tetragonal Pd8IrAgIn2La (space group I4/mmm, tetragonal) was studied in ML-DFT (r2SCAN), where its intrinsic resistivity at 300 K equals 16.2 μΩ cm.
Within ML-DFT (r2SCAN), a single Bi ↔ Mn site swap in graţianite (MnBi2S4) (charge: 0) is found to have a defect formation energy E_form of a closely spaced antisite pair of 0.43 eV.
NaTaO3/CaSnO3 on LaAl0.75Ga0.25O3(001) was studied in an ML model of a dielectric-dependent hybrid + spin-orbit coupling (remark: this method failed a lab check), where its conduction band discontinuity ΔEc (positive if higher in CaSnO3) equals 0.56 eV.
olivine-type Mg2GeS4 was studied in ML-r2SCAN+rVV10, where its shear modulus equals 32.4 GPa.
Within ML-DFT (r2SCAN), tetragonal Pd5SbP (space group P4/mmm, tetragonal) is found to have an intraband plasma frequency of 4.66 eV.
Within an ML model of the study of a defect (r2SCAN, against HSE06's band edges), a H interstitial defect in orthorhombic Cd4TeS3 (space group Pmn21, orthorhombic) (remark: further charges may be stable) is found to have a formation energy of the defect with the Fermi level at mid-gap, under growth conditions that favour it of 1.27 eV.
Within ML-hybrid DFT (HSE06), cubic MnCa2LiH6 (space group Fm-3m, cubic) is found to have a high-frequency dielectric constant of 4.60.
Within ML-DFT (r2SCAN), the neutral Pd vacancy in orthorhombic PdScP (space group Pnma, orthorhombic) (Pd-rich) is found to have a formation energy E_f of 1.36 eV.
A neutral Pd vacancy in Sr2PdSe (space group I41/amd) (Pd-rich) was studied in ML-DFT (r2SCAN), where its formation energy E_f equals 0.67 eV.
Within ML-r2SCAN with HSE06 band edges, the As vacancy in monoclinic GaAsO4·H2O (space group C2/c, monoclinic) (Δμ at the growth limit of lowest defect ΔHf) (remark: further charges may be stable) is found to have a defect formation energy at mid-gap of 6.66 eV.
amorphous Nb81La12Zr7 oxide was studied in ML-r2SCAN+rVV10 (remark: a learned potential made the glass), where its density ρ equals 4.64 g/cc.
Within ML-HSE06 + spin-orbit coupling, the GaAsSb (Sb fraction 0.4375)/GaSb heterojunction, coherently strained to (110)-oriented InAs0.4375P0.5625 (remark: this method failed a lab check) is found to have a valence band discontinuity ΔEv (positive if higher in GaAs0.5625Sb0.4375) of -0.37 eV.
A Ge-for-Al substitution in orthorhombic AlLaBa2S5 (space group Cmc21, orthorhombic) (Δμ at the growth limit of lowest defect ΔHf) was studied in ML-r2SCAN+rVV10 with HSE06 band edges (remark: further charges may be stable), where its defect formation energy at mid-gap equals 0.38 eV.
single-layer WSSe (Se side down) on a Ni(100) electrode was studied in ML-r2SCAN+rVV10, where its unrelaxed work of separation W_sep equals 1.26 J/m2.
Within ML-r2SCAN+rVV10, quasi-harmonic to first order, cubic Li11NaAs4 (space group Pm-3m, cubic) is found to have a r²SCAN orientation-averaged coefficient of linear thermal expansion at 300 K of 32.1 10⁻⁶/K.
Within ML-DFT (r2SCAN), a (010)-oriented surface of orthorhombic NbCsO2F2 (space group Amm2, orthorhombic) is found to have a surface energy of 0.28 J/m2.
monoclinic Zr2N2Te (space group P2/m, monoclinic) was studied in ML-r2SCAN+rVV10, where its estimated band-gap energy equals 0.35 eV.
Zn migration by the vacancy mechanism in ZnGeN2 (space group Pna21) (charge: 2, path: the easiest) was studied in ML-HSE06 on a learned potential's paths, where its migration energy ΔEm equals 1.21 eV.
Within ML-DFT (r2SCAN), a (110)-oriented surface of cubic ZnSe (space group F-43m, cubic) is found to have an E_vac − E_VBM of 5.96 eV.
Within ML-DFT (r2SCAN), ScCuCo4 (space group F-43m) is found to have an intraband plasma frequency of 4.46 eV.
Within ML-DFT (r2SCAN), W3Hf on amorphous HfO2 (remark: a learned potential made the glass) is found to have an unrelaxed work of separation of 3.45 J/m2.
Within an ML model of a dielectric-dependent hybrid + spin-orbit coupling, the KNbO3/KTa0.75Nb0.25O3 heterojunction, coherently strained to (001)-oriented PbHf0.75Ti0.25O3 (remark: this method failed a lab check) is found to have a valence band discontinuity ΔEv (positive if higher in KNbO3) of 0.18 eV.
Al2O3 covered by crystalline NbMoN2 was studied in ML-DFT (r2SCAN) (remark: a learned potential made the glass; this method failed a lab check), where its eWF equals 3.56 eV.
A (10-10)-oriented surface of hexagonal AlZr2C (space group P63/mmc, hexagonal) was studied in an ML model of the study of adsorption in HSE06+D4 (starting from r2SCAN's structures), where its HSE06-D4 adsorption energy of OH equals -2.30 eV.